Values estimated by a neural network (not calculations)

crystal & space group & system & method & formation energy E$_{f}$ [eV] \\
\hline
orthorhombic Zr$_{6}$SeS & Pnma, orthorhombic & neutral Zr-site vacancy, Zr-rich & ML-DFT (r2SCAN) & 1.82 \\
triclinic Zr$_{3}$NpN$_{2}$ & P1, triclinic & neutral N-site vacancy, N-rich & ML-DFT (PBEsol) & 3.98 \\